These calculated values have been blurred a little, so none is exact

1. diamond cubic Si (Fd-3m), B on Si's site next to interstitial O: approximate HSE06 binding energy (positive if they attract) (Fermi level at mid-gap) 0.27 eV